None of the values below was calculated or measured; each is a machine-learned estimate of what the named method would yield. Some random noise has been added.

Here the relaxed interfacial work of separation for the TiAl(101)/Hf-ended SrHfO3(101) (orthorhombic perovskite structure) boundary decorated with S at 0.40 monolayer coverage (remark: not checked against measurements) is given by ML-estimated r2SCAN as 0.8 J/m².
The value we adopt for the ML-estimated r2SCAN+rVV10 interfacial work of separation of an overlayer of TiN(001) on ZrO2(210) (polar orthorhombic hafnia structure) with 7.8 atoms of Ti per square nanometre at the buried interface (remark: this method failed a lab check: a work of adhesion's change between two substrates) is 3.5 J/m².
The ML-estimated r2SCAN work of separation for the Al(111)/tetragonal zirconia-type HfO2(101) interface after the addition of O at 2.2 atoms per nm² (remark: not checked against measurements) is 0.9 J/m2.
ML-estimated r2SCAN relaxed adhesion energy (work per area to split the interface, minimized over which surface keeps the impurity) for the Os(0001)/wurtzite-type ZnO(10-10) interface after the addition of 9.9e14 atoms/cm² of O (remark: not checked against measurements): 0.3 J/m².
The ML-estimated r2SCAN+rVV10 result for the impurity-modified work of separation of an interface holding H at 0.36 monolayer coverage between TiN(001) and Hf-ended aluminium diboride-type HfB2(0001) (remark: this method has passed no lab check, and failed one on pairs that react) is about 1.4 J/m².
In this work, the work of adhesion (energy per area to part the interface into relaxed surfaces, leaving the impurity where the energy is lower) for a film of Nb(110) on BaF2(110) (fluorite structure) with 3.7e14 C atoms per square centimetre at the interface (remark: this method failed a lab check: a work of adhesion's change between two substrates) at the ML-estimated r2SCAN+rVV10 level is about 0.5 J/m2.
Next is rutile-type MgF2(101) coated with Nb(110), with 0.80 ML of Si at the boundary (remark: this method failed a lab check: a work of adhesion's change between two substrates), where ML-estimated r2SCAN+rVV10 puts the relaxed film-substrate work of separation at 0.6 J/m².
For a system consisting of the interface between Rh(001) and corundum-type Ga2O3(11-20) containing 3.9 H atoms per square nanometre (remark: not checked against measurements), the ML-estimated r2SCAN work of separation (relaxed, with the impurity staying on whichever surface gives the lower energy) is 1.33 J/m².
The ML-estimated r2SCAN+rVV10 work of separation for the Ni(111)/rhombohedral trifluoride-type AlF3(11-20) boundary decorated with 3/4 ML of S (remark: this method failed a lab check: a work of adhesion's change between two substrates) is about 0.3 J/m2.
For Rh(111) on MgO(110) (rock salt structure) with O at a dose of 9.6e14 cm^-2 where the two meet (remark: this method failed a lab check: a work of adhesion's change between two substrates), the work of separation expected from ML-estimated r2SCAN+rVV10 is about 1.5 J/m2.
Here the relaxed film-substrate work of separation for the Cu(111)/B-ended rhenium diboride-type ReB2(0001) junction incorporating 3/4 ML of B (remark: this method has passed no lab check, and failed one on pairs that react) is given by ML-estimated r2SCAN+rVV10 as 2.34 J/m².
For a system consisting of the La(111)/MnP-type PdSi(011) interface with 1.1e15 F atoms per square centimetre (remark: not checked against measurements), the ML-estimated r2SCAN relaxed separation work (lower of the values for leaving the impurity on the film or on the substrate) is about 2.01 J/m².
